{"compound": "CsPO2S", "space_group": "P21/c", "system": "300 K", "method": "ML-r²SCAN", "median velocity of the phonons responsible for heat conduction [km/s]": 1.43}
{"compound": "Ba3Mn3(TeO6)(PO4)2", "space_group": "P321", "system": "300 K", "method": "ML-r²SCAN", "median velocity of the phonons responsible for heat conduction [km/s]": 2.22}
{"compound": "RaFe3GeBi2O11", "space_group": "P-1", "system": "at 300 K", "method": "ML-r²SCAN", "median velocity of the phonons responsible for heat conduction [km/s]": 2.24}
{"compound": "HgBeTe2", "space_group": "C2", "system": "300 K", "method": "ML-r²SCAN", "median velocity of the phonons responsible for heat conduction [km/s]": 1.56}
{"compound": "Cu3In3Ta2S8", "space_group": "C2", "system": "300 K", "method": "ML-r²SCAN", "median velocity of the phonons responsible for heat conduction [km/s]": 1.31}
{"compound": "BaGa2O4", "space_group": "P63", "system": "300 K", "method": "ML-r²SCAN", "median velocity of the phonons responsible for heat conduction [km/s]": 1.92}
{"compound": "BaSnAs2O8", "space_group": "P-3", "system": "300 K", "method": "ML-r²SCAN", "median velocity of the phonons responsible for heat conduction [km/s]": 2.09}
{"compound": "K2Cd3Te4", "space_group": "Pnma", "system": "300 K", "method": "ML-r2SCAN+rVV10", "median velocity of the phonons responsible for heat conduction [km/s]": 1.217}
{"compound": "ZnY2Te4", "space_group": "Cmcm", "system": "300 K", "method": "ML-r2SCAN+rVV10", "median velocity of the phonons responsible for heat conduction [km/s]": 1.65}
{"compound": "Li2ZnSiO4", "space_group": "Pnma", "system": "300 K", "method": "ML-r²SCAN", "median velocity of the phonons responsible for heat conduction [km/s]": 3.49}
{"compound": "PtF2", "space_group": "P21/c", "system": "300 K", "method": "ML-r2SCAN+U", "median velocity of the phonons responsible for heat conduction [km/s]": 1.95}
{"compound": "Ca21Mg7Cu2Ni2O32", "space_group": "P3m1", "system": "at 300 K", "method": "ML-r²SCAN", "median velocity of the phonons responsible for heat conduction [km/s]": 4.10}
{"compound": "AgAlCl4", "space_group": "Pna21", "system": "at 300 K", "method": "ML-r2SCAN+rVV10", "median velocity of the phonons responsible for heat conduction [km/s]": 1.33}
{"compound": "Zn2Pt3O8", "space_group": "Pmmn", "system": "300 K", "method": "ML-r²SCAN", "median velocity of the phonons responsible for heat conduction [km/s]": 2.60}
{"compound": "CaZr(AlO3)2", "space_group": "R-3", "system": "300 K", "method": "ML-r²SCAN", "median velocity of the phonons responsible for heat conduction [km/s]": 4.13}
{"compound": "BaSrCu4P2O4", "space_group": "Pnma", "system": "300 K", "method": "ML-r2SCAN+U", "median velocity of the phonons responsible for heat conduction [km/s]": 2.22}